# Output of a DFT surrogate (not first-principles results)

CuCdGeO4 (Cmcm), (110) surface; ML-r²SCAN; ionization potential (IP) 5.8 eV
tetragonal Cu<sub>2</sub>BeSiSe<sub>4</sub> (No. 121), (102) surface plane; ML-r²SCAN; ionization potential (IP) 5.2 eV
monoclinic Cu<sub>2</sub>CdGeTe<sub>2</sub>S<sub>2</sub> (No. 5), (100) surface plane; ML-r²SCAN; ionization potential (IP) 4.9 eV
trigonal SrThTe<sub>2</sub>PdWO<sub>13</sub> (No. 144), (11-20) surface plane; ML-r²SCAN; ionization potential (IP) 6.3 eV
monoclinic Al<sub>3</sub>AsS<sub>3</sub> (No. 8), (010) surface plane; ML-r2SCAN+rVV10; ionization potential (IP) 6.1 eV
Cs2BeF4 (Ama2), (010) surface; ML-r²SCAN; ionization potential (IP) 7.0 eV
monoclinic CsYBr<sub>4</sub> (No. 15), (110) surface plane; ML-r2SCAN+rVV10; ionization potential (IP) 6.4 eV
Be2NBr (R-3m), (0001) surface; ML-r²SCAN; ionization potential (IP) 6.4 eV
rhombohedral UPuCl<sub>6</sub> (No. 148), (40-41) surface plane; ML-r2SCAN+rVV10; ionization potential (IP) 4.9 eV
Ra4LaGdSb2O12 (P-1), (101) surface; ML-r²SCAN; ionization potential (IP) 3.7 eV
LaO(O2) (C2/m), (110) surface; ML-r2SCAN+rVV10; ionization potential (IP) 4.9 eV
orthorhombic BiAuO<sub>2</sub> (No. 62), (101) surface plane; ML-r²SCAN; ionization potential (IP) 4.5 eV
rhombohedral BSe (No. 166), (0001) surface plane; ML-r2SCAN+rVV10; ionization potential (IP) 5.4 eV
tetragonal KGdZrO<sub>4</sub> (No. 113), (102) surface plane; ML-r²SCAN; ionization potential (IP) 4.7 eV
monoclinic BaCa(O<sub>2</sub>)<sub>2</sub> (No. 12), (001) surface plane; ML-r²SCAN; ionization potential (IP) 4.4 eV
rhombohedral Nd<sub>4</sub>Ti<sub>3</sub>SnO<sub>14</sub> (No. 166), (01-12) surface plane; ML-r²SCAN (remark: 4f levels left out); ionization potential (IP) 6.0 eV
monoclinic La(SeO<sub>4</sub>)Cl (No. 12), (001) surface plane; ML-r²SCAN; ionization potential (IP) 8.5 eV
zircon-type YbVO<sub>4</sub>, (001) surface plane; ML-r²SCAN; ionization potential (IP) 7.4 eV
orthorhombic Ba<sub>2</sub>TeCl<sub>2</sub> (No. 72), (100) surface plane; ML-r2SCAN+rVV10; ionization potential (IP) 4.8 eV
monoclinic BiScTe<sub>3</sub> (No. 11), (10-1) surface plane; ML-r2SCAN+rVV10; ionization potential (IP) 5.2 eV
orthorhombic Ag<sub>2</sub>SnSeO<sub>2</sub> (No. 36), (100) surface plane; ML-r²SCAN; ionization potential (IP) 5.7 eV
triclinic KRu(PO<sub>4</sub>)<sub>2</sub> (No. 2), (100) surface plane; ML-r2SCAN+rVV10; ionization potential (IP) 7.2 eV
orthorhombic TiLa<sub>2</sub>O<sub>5</sub> (No. 38), (211) surface plane; ML-r²SCAN; ionization potential (IP) 5.7 eV
rhombohedral Rb<sub>2</sub>Pb(TeO<sub>3</sub>)<sub>2</sub> (No. 166), (01-15) surface plane; ML-r2SCAN+rVV10; ionization potential (IP) 4.9 eV
AgIn3P2Te2 (P-4m2), (001) surface; ML-r2SCAN+rVV10; ionization potential (IP) 5.4 eV
monoclinic YAl<sub>3</sub>Te<sub>6</sub> (No. 10), (100) surface plane; ML-r2SCAN+rVV10; ionization potential (IP) 5.4 eV
trigonal Mn<sub>2</sub>HF<sub>3</sub> (No. 164), (02-21) surface plane; ML-r2SCAN+U+rVV10; ionization potential (IP) 5.4 eV
hexagonal C<sub>4</sub>H<sub>12</sub>N<sub>2</sub>S<sub>2</sub>Zn (No. 186), (10-10) surface plane; ML-r2SCAN+rVV10; ionization potential (IP) 5.0 eV
BeHgSi2P4 (I-4), (114) surface; ML-r²SCAN; ionization potential (IP) 5.6 eV
CaLaAuTe3 (P21/m), (110) surface; ML-r2SCAN+rVV10; ionization potential (IP) 4.7 eV
tetragonal BaSeO<sub>4</sub> (No. 141), (001) surface plane; ML-r²SCAN; ionization potential (IP) 7.2 eV
trigonal HfMo<sub>2</sub>O<sub>8</sub> (No. 164), (10-11) surface plane; ML-r²SCAN; ionization potential (IP) 8.8 eV